Estimates for ideal, clean interfaces

- Pt(110)/PrMg(100) interface: ML-predicted r2SCAN+rVV10 work of separation 4.9 J/m²